Rough figures, taken from calculations and perturbed at random.

Here the shift of the electron barrier for the B-on-Si defect in atomic layer 3 (site 3, next to 4 Si atoms) of the Si/amorphous Ti0.50Si0.50 junction, sample 6 is given by approximate HSE06 + SOC as 0.44 eV.
The table lists the approximate HSE06 + SOC shift of the electron barrier for In for Si in plane 2 (site 2, with 1 Ti and 4 Si as neighbours) at a contact of amorphous Ti0.50Si0.50 on Si, sample 7 as 0.0 eV.
We report the approximate HSE06 + SOC shift of the electron barrier for P for Si in plane 2 (site 4, with 3 Ti and 3 Si as neighbours) at a contact of amorphous Ti0.50Si0.50 on Si, sample 17 as -0.17 eV.
Density functional theory with approximate r2SCAN (VASP, unrelaxed) puts the shift of the electron barrier for substitutional In on Ge site 7 (3 Ti, 2 Ge and 1 Si neighbors) in plane 1 of the amorphous Ti0.50(Si,Ge)0.50/Si0.5Ge0.5 contact (wide sample 3) at 0.0 eV.
For P_Si at the a-Ti0.33(Si,Ge)0.67/Si0.5Ge0.5 contact (sample 4, plane 1, site 2, neighbors: 2 Ti, 2 Ge, 2 Si), the approximate r2SCAN (VASP, relaxed) shift of the electron barrier is -0.1 eV.
Evaluating the shift of the electron barrier for Sn replacing Ge in layer 1 at an amorphous Ti0.50(Si,Ge)0.50 contact to Si0.5Ge0.5 (sample 9, site 4, nearest neighbours: 3 Ti, 2 Ge, 1 Si) with approximate r2SCAN (Ansatz, on VASP's structure, spin orbit: False) gives about 0.1 eV.
If approximate HSE06 (VASP, unrelaxed) is used for the P_Si impurity at film site 8 in wide sample 4 of the Si/a-Ti0.50Si0.50 interface (local coordination 4 Ti + 5 Si), the resulting shift of the electron barrier is about -0.1 eV.
Next is substitutional Sn on Si site 2 (3 Ti and 3 Si neighbors) in layer 1 of the a-Ti0.50Si0.50/Si interface (sample 23), where approximate r2SCAN (VASP, relaxed) puts the shift of the electron barrier at about 0.1 eV.
According to approximate r2SCAN (VASP, relaxed), the shift of the electron barrier for S for Si in the film (site 2, with 5 Ti and 1 Si as neighbours) at a contact of amorphous Ti0.50Si0.50 on Si, wide sample 8 equals about 0.07 eV.
Our approximate r2SCAN (Ansatz, unrelaxed, k points: 2, spin orbit: False) estimate of the shift of the electron barrier for Sb for Si in plane 2 (site 4, with 4 Si as neighbours) at a contact of amorphous Mo0.33Si0.67 on Si, sample 2 is -0.5 eV.
What does approximate r2SCAN (VASP, relaxed, spin orbit: False) give for the shift of the electron barrier of a-Ti0.50(Si,Ge)0.50/Si0.5Ge0.5 (contact sample 2, dopant: Sb on Ge, plane 5, site 3, NN: 2 Ge, 2 Si)? about -0.73 eV.
Approximate r2SCAN (VASP, relaxed, k points: 4, spin orbit: False) puts the shift of the electron barrier for Sn for Si in plane 4 (site 2, with 4 Si as neighbours) at a contact of amorphous Ti0.33(Si,Ge)0.67 on Si0.5Ge0.5, sample 3 at about 0.0 eV.
Property: shift of the electron barrier; system: In_Si at the a-Ni0.50(Si,Ge)0.50/Si0.5Ge0.5 contact (sample 3, plane 5, site 1, neighbours: 2 Ge, 2 Si); approximate r2SCAN (VASP, relaxed, k points: 4, spin orbit: False) value: about 0.35 eV.
In the case of In for Si in plane 2 (site 1, with 4 Si as neighbours) at a contact of amorphous Ti0.50Si0.50 on Si, sample 15, the shift of the electron barrier from approximate r2SCAN (VASP, relaxed, spin orbit: False) is about 0.16 eV.
[approximate r2SCAN (VASP, relaxed, spin orbit: False)] The shift of the electron barrier for substitutional Sn on Si site 2 (1 Hf and 4 Si neighbors) in layer 2 of the a-Hf0.50Si0.50/Si interface (sample 3) is 0.2 eV.
Approximate HSE06 + SOC puts the shift of the electron barrier for substitutional B on Si site 10 (6 Ti and 1 Si neighbors) in the film of the amorphous Ti0.50Si0.50/Si contact (sample 17) at 0.1 eV.
